The ML-estimated θ_D characteristic of Ag2Mo3Se4 is 187 K. Here, NdPr3O6 has an ML-estimated volume modulus of 139 GPa.